Machine-learning estimates, not calculations

[ML-estimated HSE06] zinc-blende GaAs, complex of As on the Ga sublattice and Ta substituting for Ga at nearest-neighbour separation (remark: shallow levels aren't counted): thermodynamic +2/+1 level above the valence band = 0.64 eV
[ML-predicted r2SCAN] AlN (space group P63mc), P migration by the interstitial mechanism, wurtzite, charge +1: kinetic barrier to long-range diffusion = 1.25 eV
[estimated HSE06] wurtzite GaN, nearest-neighbor pair of a manganese interstitial and silicon at a gallium site: equilibrium binding energy at mid-gap = -0.4 eV
[ML-HSE06] monoclinic HfO2 (space group P21/c), B_Hf-F_i pair: binding energy for B_Hf(-1) + F_i(0) → B_Hf–F_i(-1) = 1.04 eV
[surrogate HSE06] 4H-SiC, F at an interstitial site adjacent to a vacant C site: binding energy at E_F = the valence band's top = 1.88 eV
[ML-predicted HSE06] β-Ga2O3 (space group C2/m), substitutional B on the Ga site immediately neighbouring the N-on-O substitution: binding energy with pair and constituents neutral = 0.2 eV
[ML-predicted r2SCAN] YF3 (space group Pnma), migration of interstitial hafnium, orthorhombic, charge +2: rate-limiting migration barrier = 1.94 eV
[ML-HSE06] α-Al2O3 (space group R-3c), Sn in place of one Al atom next to Ti replacing an Al atom: defect-pair binding energy for Sn_Al(0) + Ti_Al(0) → Sn_Al–Ti_Al(0) = 0.56 eV
[estimated HSE06] silicon, nearest-neighbour pair of Na at an interstitial site and S substituting for Si: fixed-charge binding energy for S_Si(0) + Na_i(+1) → S_Si–Na_i(+1) = 0.68 eV
[estimated HSE06] rhombohedral LaAlO3, nearest-neighbor pair of substitutional Ga on the O sublattice and As replacing an Al atom: charge-neutral pair binding energy = 1.57 eV
[ML-estimated HSE06] bixbyite In2O3 (space group Ia-3), Al_In-N_i complex: binding energy (attraction positive) for Al_In(0) + N_i(+1) → Al_In–N_i(+1) = 0.7 eV
[ML-HSE06] monoclinic ZrO2, Ba replacing a Zr atom paired with Sr substituting for Zr (remark: shallow levels aren't counted): ε(0/-2) referenced to the valence band edge = 1.59 eV